Properties predicted by machine learning for materials that may not exist.

Crystal	Space group	Method	Remark	Result
monoclinic RaGeO3	#15	ML-r2SCAN	without LO-TO splitting	highest zone-center phonon frequency 872 cm-1
tetragonal Be4TeSe3(111) slab	#134	ML-r2SCAN+rVV10	-	ionization energy 5.83 eV